Estimated by a model fitted to DFT

Cu(001) on RhSi(110) (FeSi structure) was studied in ML-estimated r2SCAN+rVV10 (remark: this method has passed no lab check, and failed one on pairs that react), where its ideal work of separation (W_sep) equals 2.94 J/m^2. Within ML-estimated r2SCAN+rVV10, R-3m NaHoS2(0001) on I-42d CuInS2(101) is found to have a separation work of 0.44 J/m^2. the Cu₁₅Si₄(110) (I4̄3d)/Al(110) (Fm3̄m) interface was studied in ML-estimated r2SCAN+rVV10, where its separation work equals 2.84 J/m^2. Within ML-estimated r2SCAN+rVV10, the BaS₃(100) (P4̄2₁m)/Rb₂SnCl₆(110) (Fm3̄m) interface is found to have a separation work of 0.25 J/m^2.